A fitted model's guesses (not calculations).

With ML-r²SCAN+rVV10, we obtain for Sn0.6Si0.24Ti0.16Ox glass (remark: a learned potential made the glass) a ρ of 5.10 g/cm3.
Calculations on Si0.85Ta0.15Ox glass with ML-r²SCAN+rVV10 (remark: a learned potential made the glass) yield a ρ of 3.02 g/cm3.
Calculations on Si0.55Hf0.45Ox glass with ML-r²SCAN+rVV10 (remark: a learned potential made the glass) yield a ρ of 5.16 g/cm3.
With ML-r²SCAN+rVV10, we obtain for phosphorus silicon oxynitride glass (P0.59Si0.41O1.22N0.717) (remark: a learned potential made the glass) a ρ of 2.69 g/cm3.
With ML-r²SCAN+rVV10, we obtain for amorphous Pb70S30 oxide (remark: a learned potential made the glass) a ρ of 6.85 g/cm3.
With ML-r²SCAN+rVV10, we obtain for hafnium calcium oxynitride glass (Hf0.97Ca0.03O0.75N0.813) (remark: a learned potential made the glass) a ρ of 9.94 g/cm3.
Calculations on In0.48Al0.29Zn0.23O1.39 glass with ML-r²SCAN+rVV10 (remark: a learned potential made the glass) yield a ρ of 5.61 g/cm3.
Calculations on glassy Co0.68Zr0.32 with ML-r²SCAN (remark: a learned potential made the glass) yield a ρ of 8.00 g/cm3.
Calculations on glassy Co0.76B0.15Mo0.09 with ML-r²SCAN (remark: a learned potential made the glass) yield a ρ of 8.72 g/cm3.
With ML-r²SCAN+rVV10, we obtain for amorphous Al60Ag40 oxynitride with 43% N (remark: a learned potential made the glass) a ρ of 4.75 g/cm3.
Calculations on amorphous Ge9Sb18S8Ta65 with ML-r²SCAN+rVV10 (remark: a learned potential made the glass) yield a ρ of 13.09 g/cm3.
Calculations on amorphous Ge35As26Ga39 with ML-r²SCAN+rVV10 (remark: a learned potential made the glass) yield a ρ of 5.33 g/cm3.
Calculations on amorphous Ni68P14Ta18 with ML-r²SCAN (remark: a learned potential made the glass) yield a ρ of 10.69 g/cm3.
Calculations on Hf0.62Al0.29Si0.09O1.86 glass with ML-r²SCAN+rVV10 (remark: a learned potential made the glass) yield a ρ of 7.38 g/cm3.
Calculations on Hf0.53Ti0.2La0.19Si0.08O1.9 glass with ML-r²SCAN+rVV10 (remark: a learned potential made the glass) yield a ρ of 7.22 g/cm3.
Calculations on Si0.48Mg0.26P0.26O1.87 glass with ML-r²SCAN+rVV10 (remark: a learned potential made the glass) yield a ρ of 2.48 g/cm3.